{"formula": "Be4B on GaSb(110)", "xc": "ML-r2SCAN", "interface energy [J/m2]": 1.35}
{"formula": "(0001) CsMoO11N3 surface", "sg": "P3221", "case": "from the bulk band edges", "xc": "ML-HSE06", "ionization potential (IP) [eV]": 8.49}
{"formula": "K/SiGe(110) contact", "xc": "ML-r2SCAN", "interface energy [J/m2]": 0.41}
{"formula": "amorphous Ti6Se78Sb16", "xc": "ML-r2SCAN with HSE06's shift", "remark": "a learned potential made the glass; this method failed a lab check", "estimated Tauc bandgap E_g [eV]": 1.20}
{"formula": "a-Si0.43Al0.37Sr0.2O0.86N0.5", "xc": "ML-r2SCAN", "remark": "a learned potential made the glass", "form. energy [eV/atom]": -2.36}
{"formula": "CrFrBr3", "sg": "C2/m", "xc": "ML-r2SCAN+U+rVV10", "hole effective mass m_p* [m₀]": 6.3}
{"formula": "CoTe6H20C11S10N11", "sg": "I4", "xc": "ML-r2SCAN+rVV10", "ΔE_f [eV/atom]": -0.05}
{"formula": "Y2BaO4", "sg": "Pnma", "case": "O vacancy defect", "xc": "ML-r2SCAN with HSE06 band edges", "remark": "further charges may be stable", "ε(0/+) − E_v [eV]": 4.27}
{"formula": "Hf3Ni2Sb4Pt2", "sg": "Pmmm", "xc": "ML-r2SCAN", "incompressibility [GPa]": 125}
{"formula": "Ca2Si", "sg": "Pnma", "case": "P-on-Si substitution", "xc": "ML-r2SCAN with HSE06 band edges", "remark": "further charges may be stable", "ε(0/+) − E_v [eV]": 0.69}
{"formula": "(2 1 0) InPt2Mg2 surface", "sg": "P4/mbm", "xc": "ML-r2SCAN", "surface formation energy [J/m2]": 1.13}
{"formula": "UB6O12", "sg": "R-3", "xc": "ML-HSEsol", "ΔE_f [eV/atom]": -2.63}
{"formula": "film of hexagonal Hf(0001) on tetragonal BaWO4(101)", "xc": "ML-r2SCAN+rVV10 with HSE06 band edges", "remark": "this method failed a lab check", "n-type Schottky barrier height [eV]": 0.88}
{"formula": "CrP2/GaAs(110) contact", "xc": "ML-r2SCAN", "interface energy [J/m2]": 1.37}
{"formula": "Zn5IrRh4", "sg": "P4/mmm", "xc": "ML-r2SCAN", "shear modulus G [GPa]": 84}
{"formula": "(1 3 1) TiZnCu2Se4 surface", "sg": "Cmce", "case": "from the bulk band edges", "xc": "ML-r2SCAN+rVV10", "ionization potential (IP) [eV]": 5.37}
{"formula": "LaGe on Ge(001)", "xc": "ML-r2SCAN", "interface energy [J/m2]": 0.40}
{"formula": "MnMg4Te4Se", "sg": "I-4", "xc": "ML-r2SCAN+rVV10 and HSE06", "total (electronic + ionic) dielectric constant": 7.2}
{"formula": "HfNa2GeO5", "sg": "P1", "xc": "ML-r2SCAN", "average electron effective mass [m₀]": 0.47}
{"formula": "Mn3Sb", "sg": "Pm-3m", "xc": "ML-r2SCAN", "estimated bandgap energy [eV]": 0.00}
{"formula": "(2 0 1) K2WO6Re surface", "sg": "P213", "xc": "ML-r2SCAN", "surface formation energy [J/m2]": 0.69}
{"formula": "film of cubic ScAl3(100) on tetragonal ZnF2(100), fit 2", "xc": "ML-r2SCAN+rVV10 with HSE06 band edges", "remark": "this method failed a lab check", "n-type Schottky barrier height [eV]": 0.96}
{"formula": "(2 2 1) Al5GaNi6 surface", "sg": "Cmmm", "xc": "ML-r2SCAN", "WF [eV]": 4.81}
{"formula": "Rb3SbTe4", "sg": "Pnma", "xc": "ML-r2SCAN+rVV10", "incompressibility [GPa]": 13.6}